Machine-learning estimates, not calculations

{"formula": "cubic diamond (C)", "case": "complex formed by a substitutional Be atom and a vanadium interstitial", "xc": "ML-HSE06", "remark": "shallow levels aren't counted", "trap depth Ec − Et (−1/0) [eV]": 1.98}